formula; space group; functional; formation enthalpy [eV atom⁻¹]
HfAsPt; P-1; ML-HSE06; -1.01
Ba3MnHf2O9; P-3m1; ML-r2SCAN+U; -3.32